Rough figures, taken from calculations and perturbed at random

ZnTe [F-43m], -2 state of Mg_Zn bound to a nearest-neighbour Zn vacancy, zinc-blende by approximate r2SCAN -> diffusion barrier (in all three dimensions) 1.31 eV